Task: estimate the ML-HSE result for a Na₅TlS₄(101̄) slab (space group P2₁/m) (from the bulk band edges).
Answer: valence band maximum below the vacuum level 4.89 eV

Task: estimate the ML-r2SCAN+rVV10 result for a RbCu₂Sc₃Se₆(710) slab (space group C2/m) (from the bulk band edges).
Answer: valence band maximum below the vacuum level 4.47 eV